Machine-learning estimates, not calculations

Formula; Case; Method; Stabilization energy of the pair in Ti_Si(-1) + K_i(+1) → Ti_Si–K_i(0) [eV]
4H-SiC; Ti on Si's site next to interstitial K; estimated HSE06; 0.96